Machine-learning estimates, not calculations

{"compound": "wurtzite BeO", "system": "(Zr_Be + Li_i) complex", "method": "estimated HSE06", "remark": "shallow levels aren't counted", "(3+/2+) defect level above the top of the valence band [eV]": 5.13}
{"compound": "4H-SiC", "system": "(Au_C + P_C) complex", "method": "ML-estimated HSE06", "remark": "shallow levels aren't counted", "(-/2-) defect level above the top of the valence band [eV]": 2.66}
{"compound": "ZrSiO4", "space_group": "I41/amd", "system": "La on Zr's site next to O on Zr's site", "method": "ML-estimated HSE06", "remark": "shallow levels aren't counted", "(+/0) defect level above the top of the valence band [eV]": 1.13}
{"compound": "monoclinic ZrO2", "system": "(B_Zr + Ni_i) complex", "method": "ML-predicted HSE06", "remark": "shallow levels aren't counted", "(2+/+) defect level above the top of the valence band [eV]": 1.18}